Surrogate-model predictions

film of LaS (100) (Fm3̄m) on LuS (100) (Fm3̄m) by ML-estimated r2SCAN+rVV10 → work of separation 0.8 J/m²
film of YNi₂ (111) (Fd3̄m) on BaAgSb (0001) (P6₃/mmc) by ML-estimated r2SCAN+rVV10 (remark: this method failed a lab check: work of separation) → work of separation 1.6 J/m²
Pm-3m Sc3InN(110) on Im-3m Fe(100) by ML-estimated r2SCAN+rVV10 → work of separation 2.8 J/m²
CuPd (110) coating on PtSi (111) by ML-estimated r2SCAN+rVV10 (remark: this method has passed no lab check, and failed one on pairs that react) → work of separation 3.2 J/m²